Estimates for ideal, clean interfaces

- film of P4/mmm TaRu(101) on P2₁/c NdSe₂(100): ML-estimated r2SCAN+rVV10 (remark: this method failed a lab check: work of separation) work of separation 2 J/m²